Output of a DFT surrogate for real and hypothetical materials (not first-principles results).

According to ML-r2SCAN meta-GGA, the Ti5Ge3/Ga2AsP(001) metal-semiconductor junction has an interface energy of 0.31 J/m^2.
At the ML-r2SCAN meta-GGA level, the NbCrN/F-terminated diamond(111) metal-semiconductor junction shows an interface energy of -4.88 J/m^2.
At the ML-r2SCAN meta-GGA level, IrSn2 on SiGe(110) shows an interface energy of 0.71 J/m^2.
At the ML-r2SCAN meta-GGA level, the NiSi2/ZnO(000-1) metal-semiconductor junction shows an interface energy of -1.37 J/m^2.
At the ML-r2SCAN meta-GGA level, the ZrOs/3C-SiC(110) metal-semiconductor junction shows an interface energy of 1.90 J/m^2.
At the ML-r2SCAN meta-GGA level, the Y5Ge3/CdS(000-1) metal-semiconductor junction shows an interface energy of -2.13 J/m^2.
According to ML-r2SCAN meta-GGA, the CoSi2/Cd2SeTe(110) metal-semiconductor junction has an interface energy of 1.56 J/m^2.
According to ML-r2SCAN meta-GGA, the Sm/Cd2SeTe(110) metal-semiconductor junction has an interface energy of -2.86 J/m^2.
At the ML-r2SCAN meta-GGA level, IrSn2 on GaN(0001) shows an interface energy of 1.69 J/m^2.
According to ML-r2SCAN meta-GGA, the CrB/Si(110) metal-semiconductor junction has an interface energy of 1.56 J/m^2.
According to ML-r2SCAN meta-GGA, the Ti5Sn3/Si(100) metal-semiconductor junction, with W segregated at the interface has an interface energy of 0.27 J/m^2.
At the ML-r2SCAN meta-GGA level, the YIr/c-BN(001) metal-semiconductor junction shows an interface energy of 2.83 J/m^2.
At the ML-r2SCAN meta-GGA level, the Mo3Ge/Si(111) metal-semiconductor junction, with Pt segregated at the interface shows an interface energy of 0.42 J/m^2.
At the ML-r2SCAN meta-GGA level, the YAu/AlGaN2(0001) metal-semiconductor junction shows an interface energy of 0.50 J/m^2.
According to ML-r2SCAN meta-GGA, Ta2AlC on Si(001), with segregated In has an interface energy of 0.97 J/m^2.
At the ML-r2SCAN meta-GGA level, NbH2 on AlN(000-1) shows an interface energy of 1.27 J/m^2.
At the ML-r2SCAN meta-GGA level, the Nb3Ga2/4H-SiC(000-1) metal-semiconductor junction shows an interface energy of 2.21 J/m^2.
According to ML-r2SCAN meta-GGA, Hf2Ni on AlAs(110) has an interface energy of 0.40 J/m^2.
According to ML-r2SCAN meta-GGA, the TiPt3/Ga2AsSb(001) metal-semiconductor junction has an interface energy of 0.59 J/m^2.
At the ML-r2SCAN meta-GGA level, the Be5Au/Si(110) metal-semiconductor junction, with Se segregated at the interface shows an interface energy of 0.76 J/m^2.
At the ML-r2SCAN meta-GGA level, Ca on AlGaAs2(001) shows an interface energy of -2.86 J/m^2.
According to ML-r2SCAN meta-GGA, the TiPt8/O-terminated diamond(100) metal-semiconductor junction has an interface energy of -1.18 J/m^2.
At the ML-r2SCAN meta-GGA level, the CuS2/F-terminated diamond(100) metal-semiconductor junction shows an interface energy of -3.50 J/m^2.
According to ML-r2SCAN meta-GGA, the Pd3Sn/GaAs(100) metal-semiconductor junction has an interface energy of 0.64 J/m^2.